# Approximate values from a learned model for real and hypothetical materials (not calculations)

[ML-r²SCAN] amorphous Si37Ba32Al16Zr15 oxide (remark: a learned potential made the glass): total dielectric constant (electronic + ionic) = 10.6
[ML-r²SCAN] Si23.1Ca15Ta4.7O25.7N31.5 glass (remark: a learned potential made the glass): total dielectric constant (electronic + ionic) = 11.7
[ML-r²SCAN] Hf-B-Al-Zn-O glass (cation ratio Hf:B:Al:Zn = 49:22:21:8) (remark: a learned potential made the glass): total dielectric constant (electronic + ionic) = 13.2
[ML-r²SCAN] Zr22.2Si10.3La7.1O30.2N30.2 glass (remark: a learned potential made the glass): total dielectric constant (electronic + ionic) = 23.1
[ML-r²SCAN] Al17.2B13.1Zr5.3Mg5.3O54.3N4.7 glass (remark: a learned potential made the glass): total dielectric constant (electronic + ionic) = 8.9
[ML-r²SCAN] amorphous Ti45Nb30La25 oxide (remark: a learned potential made the glass): total dielectric constant (electronic + ionic) = 26.6
[ML-r²SCAN] Hf-Si-Sc-O glass (cation ratio Hf:Si:Sc = 46:41:13) (remark: a learned potential made the glass): total dielectric constant (electronic + ionic) = 11.0
[ML-r²SCAN] germanium-antimony-tellurium-selenium glass (38 at.% Ge, 16 at.% Sb, 37 at.% Te and 9 at.% Se) (remark: a learned potential made the glass): total dielectric constant (electronic + ionic) = 34.0
[ML-r²SCAN] Al39.3Sr5.9O34.5N20.3 glass (remark: a learned potential made the glass): total dielectric constant (electronic + ionic) = 9.9
[ML-r²SCAN] amorphous As37Sb14Te27Se22 (remark: a learned potential made the glass): total dielectric constant (electronic + ionic) = 23.1
[ML-r²SCAN] Al-Y-Si-O glass (cation ratio Al:Y:Si = 49:36:15) (remark: a learned potential made the glass): total dielectric constant (electronic + ionic) = 11.1
[ML-r²SCAN] SiN0.266 glass (2.488 g/cc) (remark: a learned potential made the glass): total dielectric constant (electronic + ionic) = 16.0
[ML-r²SCAN] amorphous Fe79Te10Ti7Al4 oxide (remark: a learned potential made the glass): total dielectric constant (electronic + ionic) = 16.3
[ML-r²SCAN] Lu-La-Al-Ti-O glass (cation ratio Lu:La:Al:Ti = 40:27:18:15) (remark: a learned potential made the glass): total dielectric constant (electronic + ionic) = 18.0
[ML-r²SCAN] magnesium-antimony-tellurium-selenium glass (5 at.% Mg, 8 at.% Sb, 17 at.% Te and 70 at.% Se) (remark: a learned potential made the glass): total dielectric constant (electronic + ionic) = 17.3
[ML-r²SCAN] amorphous Si81Ir19 oxynitride with 73% N (remark: a learned potential made the glass): total dielectric constant (electronic + ionic) = 9.3